Estimates, from a fitted model

compound | ML-estimated band gap [electronvolts]
Zn$_{0.88}$Sn$_{0.12}$S: 2.86
Cu0.97Ag0.03Sb1.02As0.01Se1.81S0.15: 1.08
RbCsS: 3.28
As4Ga1.18MgSiIn0.82: 1.60
K0.5Rb1.3Se: 2.49
Al4SiO4: 3.59
Cu$_2$Ge(AsSe$_3$)$_2$: 1.28
Rb$_2$AgBi$_{0.27}$Sb$_{0.73}$Br$_6$: 2.10
CsZr$_{1.6}$W$_{0.4}$O$_6$: 3.73
K$_{0.8}$Li$_{0.2}$Ag$_3$Se$_2$: 0.98
SrMgSnS$_4$: 2.64
LiLu$_3$Pb$_3$F$_{16}$: 6.04
MgH$_2$I$_2$O: 4.97
strontium nitride (Sr$_3$N$_2$): 0.99
KZr$_6$Cl$_{14}$: 1.33
Rb$_3$Nb$_2$PSe$_{11}$: 1.54